Approximate values from a learned model for materials that may not exist (not simulated directly)

Calculations on Ir1 Si3 Tc1(110) in Pna21 (from the bulk band edges) with ML-DFT-HSE06 yield an ionization energy of 5.07 eV.